ML-r2SCAN predicts that V2CrCu (P4/mmm) has an imaginary part of the interband dielectric function at 1.5 eV of 26.6.

ML-r2SCAN shifted to the HSE06 gap predicts that Mg3Pt2O6 (C2/c) has an optical birefringence at 589 nm of 0.26.